Estimates, from a fitted model

The room-temperature ML-estimated elastic constant C11 in TbTlLi2Br6 is 31 GPa.